Estimated by a model fitted to DFT

Compound & Space group & Case & Functional & Result \\
\hline
rock-salt MgO & - & As substituting for O and the F-on-O substitution side by side & surrogate HSE06 & binding energy (positive if they attract) (Fermi level at the conduction band's bottom) 0.71 eV \\
hexagonal GaN & - & interstitial vanadium next to a Cd-for-Ga substitution & estimated DFT-HSE06 & binding energy (Fermi energy at the conduction band edge, positive means attraction) 0.67 eV \\
alpha-Al2O3 & - & Fe on the Al sublattice adjacent to Li occupying one Al site & ML-predicted HSE06 & charge-conserving binding energy for Fe_Al(0) + Li_Al(-2) → Fe_Al–Li_Al(-2) 0.26 eV \\
cubic In2O3 & - & nearest-neighbor pair of a Cu interstitial and N in place of one O atom & surrogate HSE06 & pair binding energy (N_O(0) + Cu_i(+1) → N_O–Cu_i(+1)) 0.92 eV \\
CuAu-I ordered InGaAs2 & P-4m2 & tin at an indium site beside carbon at a gallium site, an ordered alloy & surrogate HSE06 & binding energy (positive if they attract) (Fermi level at mid-gap) -0.25 eV \\
α-quartz SiO2 & - & Ba_Si-Mg_Si pair & surrogate HSE06 & binding energy for E_F pinned at the valence band's top 1.3 eV \\
silicon & - & nearest-neighbor pair of scandium at a silicon site and gold substituting for silicon & surrogate HSE06 & binding energy with the Fermi level at the valence band's top 1.64 eV \\
diamond & - & chlorine at a carbon site paired with an extra, interstitial hydrogen atom & ML-estimated HSE06 & binding energy (attraction positive) for Cl_C(+2) + H_i(0) → Cl_C–H_i(+2) 3.31 eV \\